At the ML-RPBE level, the CaTiF6(01-18) surface (space group No. 148) shows an adsorption energy of OH by RPBE of 1.93 eV. According to ML-HSE06 + SOC, an In0.8125Al0.1875As0.3125P0.6875/AlAs0.8125Sb0.1875 heterostructure (substrate: InP(001)) (remark: this method failed a lab check) has an electron barrier from the first layer into the second of 0.29 eV. At the ML-PBEsol level, BaNi6P2 (space group P4/mmm) shows an estimated band gap of 0.00 eV. According to ML-r²SCAN with HSE06 band edges, O-site N (N(O)) in AlBa2KO4 (space group No. 198) (remark: further charges may be stable) has a transition level above valence band (0/-1) of 2.61 eV. According to ML-PBEsol, the (001) surface of Sc10Ti2Pd15Rh2 (space group P4/mmm) has a work function of 4.21 eV. According to ML-r²SCAN with HSE06 band edges, Pr on Lu's site in Lu2O3 (space group Ia-3) (in the growth that favours it most) (remark: further charges may be stable) has a formation energy with Fermi level in mid gap of 0.30 eV. At the ML-r²SCAN+rVV10 with HSE06 band edges level, the hexagonal WS2(0001)/orthorhombic BiGaO3(010) heterojunction, coincidence cell 4 shows a valence offset (film less substrate) of -0.12 eV. At the ML-r²SCAN level, AgCu3U4 (space group No. 69) shows a plasma frequency of 2.69 eV. According to ML-r²SCAN, a neutral Nb vacancy (V(Nb)) in NbRb2AsO6 (space group No. 160) (Nb-rich) has a formation energy of 14.00 eV. At the ML-r²SCAN+rVV10 level, tetragonal BaS3(101)/tetragonal AuI(001) (remark: this method failed a lab check) shows a work of separation of 0.29 J/m². According to ML-r²SCAN, AuPt3Sr2Sb4 (space group No. 115) has an estimated band gap of 0.00 eV. At the ML-r²SCAN+rVV10 with HSE06 band edges level, an As(0001) contact to SnSe2 monolayer (remark: this method failed a lab check) shows an electron barrier of 0.13 eV.